Machine-learning estimates, not calculations

estimated r2SCAN+rVV10 gives P63/mmc Pm(0001) on Pmmn Ag3Sn(001) a work of separation of 2.41 J/m^2.
estimated r2SCAN+rVV10 predicts that lithium iodide (111) [Fm-3m]/cadmium selenide (0001)A [P6_3mc] has a work of separation of 0.77 J/m^2.
estimated r2SCAN+rVV10 predicts that Nb5N6 (10-10) [P6_3/mcm]/ThNi2 (10-11) [P6/mmm] has a work of separation of 3.42 J/m^2.
estimated r2SCAN+rVV10 predicts that Ta5B6 (010) [Cmmm]/dicobalt silicide (001) [Pnma] has a work of separation of 4.95 J/m^2.
estimated r2SCAN+rVV10 gives I4/mcm TlInSe2(100) on Pnma SnSe(100) a work of separation of 0.26 J/m^2.
estimated r2SCAN+rVV10 gives titanium monosilicide (110) [Pnma]/samarium oxysulfide (01-11) [P-3m1] (remark: this method failed a lab check: work of separation) a work of separation of 1.07 J/m^2.
estimated r2SCAN+rVV10 gives Pnma IrSi(101) on P6322 Ni3N(10-11) a work of separation of 4.22 J/m^2.
estimated r2SCAN+rVV10 predicts that tungsten monoboride (001) [I4_1/amd]/CuAu (001) [P4/mmm] has a work of separation of 3.95 J/m^2.
estimated r2SCAN+rVV10 gives Fddd TiSi2(010) on R-3m Ge4As2Te7(0001) (remark: this method failed a lab check: work of separation) a work of separation of 0.96 J/m^2.
estimated r2SCAN+rVV10 gives tantalum (110) [Im-3m]/copper diselenide (001) [Pnnm] a work of separation of 3.86 J/m^2.
estimated r2SCAN+rVV10 gives Ti3B4 (001) [Immm]/tetraindium tritelluride (010) [Pnnm] (remark: this method failed a lab check: work of separation) a work of separation of 1.07 J/m^2.
estimated r2SCAN+rVV10 predicts that yttrium tetraboride (110) [P4/mbm]/calcium (111) [Fm-3m] has a work of separation of 3.31 J/m^2.
estimated r2SCAN+rVV10 gives PtSb (10-10) [P6_3/mmc]/molybdenum disulfide (0001) [R3m] (remark: this method failed a lab check: work of separation) a work of separation of 0.31 J/m^2.
estimated r2SCAN+rVV10 gives chromium disilicide (10-10) [P6_222]/barium sulfide (100) [Fm-3m] a work of separation of 1.04 J/m^2.
estimated r2SCAN+rVV10 predicts that platinum digermanide (101) [Pnnm]/ruthenium dioxide (100) [P4_2/mnm] has a work of separation of 1.42 J/m^2.
estimated r2SCAN+rVV10 predicts that Im-3m Nb(110) on F-43m AlP(110) (remark: this method failed a lab check: work of separation) has a work of separation of 2.71 J/m^2.